Surrogate-model predictions (not first-principles results).

formula	symmetry	system	theory	remark	ionization potential [eV]
Li3 P1 Se4	Pmn2<sub>1</sub>, No. 31	(162)-oriented surface, from the bulk band edges	ML-r²SCAN	-	5.77
InCON<sub>4</sub>H	P-1, No. 2	(122)-oriented surface, from the bulk band edges	ML-HSE06	-	7.40
CsHoO2	P63/mmc	(10-10) surface, from the bulk band edges	ML-HSE06	4f levels left out	4.12
Ca2 Ni1 O6 W1	C2/m, No. 12	(111)-oriented surface, from the bulk band edges	ML-HSE06	-	7.27
Ge1 P2 Ru2 S7 Sc2	P4nc, No. 104	(001)-oriented surface, from the bulk band edges	ML-r²SCAN	-	5.67
La1 Ni2 O5	Pbam, No. 55	(010)-oriented surface, from the bulk band edges	ML-r2SCAN+U	-	6.11
PbZnSe2	Pmc21	(010) surface, from the bulk band edges	ML-r2SCAN+rVV10	-	5.09
PtS	P42/mmc	(210) surface, from the bulk band edges	ML-HSE06	-	6.28
SnGe3O8	I41/amd	(100) surface, from the bulk band edges	ML-r²SCAN	-	8.35
CH2N6O2	P-1	(100) surface, from the bulk band edges	ML-r²SCAN	-	7.22
Br4 S1 Sb2	P1, No. 1	(22-1)-oriented surface, from the bulk band edges	ML-r2SCAN+rVV10	-	6.54
Ru1 Si1	P2<sub>1</sub>3, No. 198	(100)-oriented surface, from the bulk band edges	ML-HSE06	-	4.78